Estimates, from a fitted model

# ML-estimated transverse sound velocity [km·s⁻¹]; ML-estimated enthalpy of formation from the elements [eV atom⁻¹]; ML-estimated Debye temperature [K]; ML-estimated volume per atom V₀ [Å³/atom]; ML-estimated room-temperature thermal conductivity [W/mK]
F2 (space group P63/mmc), 1.4 -0.22 156 15.1 2.47
CeCo6Ge4, 3.0 -0.41 399 13.8 8.1